formula & symmetry & system & functional & result \\
\hline
SrHBr (strontium hydride bromide) & P4/nmm, No. 129 & at 300 kelvin & ML-r2SCAN+rVV10 & isotopically pure lattice thermal conductivity 3.6 W/(m·K) \\
BiBeSr$_2$Sb & Cmc2$_1$, No. 36 & at 300 kelvin & ML-r2SCAN+rVV10 & isotopically pure lattice thermal conductivity 2.26 W/(m·K) \\
PtZrSi & F$\bar{4}$3m, No. 216 & temperature: 300 & ML-r²SCAN & direction-averaged phonon thermal conductivity of the isotopically pure crystal at 300 K from the Boltzmann transport equation with r2SCAN 20.9 W/(m·K) \\
AsRhS & P2$_1$3, No. 198 & at 300 kelvin & ML-r²SCAN & isotopically pure lattice thermal conductivity 33 W/(m·K) \\
Na2PuSbSe4 & P-31c & temperature: 300 & ML-r²SCAN & direction-averaged phonon thermal conductivity of the isotopically pure crystal at 300 K from the Boltzmann transport equation with r2SCAN 1.14 W/(m·K) \\
Sc2SnS4 & Pnma & at 300 K & ML-r²SCAN & isotopically pure lattice thermal conductivity 1.18 W/(m·K) \\
KHAs$_2$O$_6$ & P2$_1$, No. 4 & at 300 kelvin & ML-r²SCAN & isotopically pure lattice thermal conductivity 1.20 W/(m·K) \\
InScO$_3$ & C2/c, No. 15 & at 300 kelvin & ML-r²SCAN & isotopically pure lattice thermal conductivity 10.6 W/(m·K) \\
CoZn$_5$BeYS$_8$ & Pnma, No. 62 & - & ML-r²SCAN & direction-averaged phonon thermal conductivity of the isotopically pure crystal at 300 K from the Boltzmann transport equation with r2SCAN 3.5 W/(m·K) \\
GaCu$_2$BO$_4$ & P$\bar{3}$m1, No. 164 & at 300 kelvin & ML-r2SCAN+U & isotopically pure lattice thermal conductivity 24.8 W/(m·K) \\
MgCa$_2$N$_2$ & P2$_1$/c, No. 14 & at 300 kelvin & ML-r²SCAN & isotopically pure lattice thermal conductivity 6.5 W/(m·K) \\
VSb$_2$O$_5$ & C2/c, No. 15 & at 300 kelvin & ML-r2SCAN+U & isotopically pure lattice thermal conductivity 2.49 W/(m·K) \\